Provenance: each value below was estimated by a machine-learned model emulating the named method, and none was calculated or measured. Some random noise has been added.

Question: For the Zn (0001)/β-gallia-structured Ga2O3 (100) interface after the addition of 8.5 atoms of F per square nanometre (remark: this method failed a lab check: a work of adhesion's change between two substrates), what is the impurity-modified work of separation in ML-predicted r2SCAN+rVV10? Answer: 0.84 J/m2.
The ML-predicted HSE06 hybrid DFT number for the neutral binding energy (referenced to the two isolated neutral defects, positive if pairing is favoured) of a pair of adjacent defects in 1L-WS2 comprising Se occupying one S site and As occupying one S site is 0.75 eV.
Here the solute segregation energy (energy with the dopant at its preferred interface site less that with it in the semiconductor) for the Cd (hcp)/SiGe (110) interface with the Fe interstitial (remark: an idealized interface) is given by ML-predicted r2SCAN meta-GGA as about -1.37 eV.
Question: For TiAl (101) bonded to TiSi-terminated Ti5Si3 (0001) with S at a coverage of 3/4 ML in between (remark: this method has passed no lab check, and failed one on pairs that react), what is the relaxed work of separation in ML-predicted r2SCAN+rVV10? Answer: about 1.9 J/m2.
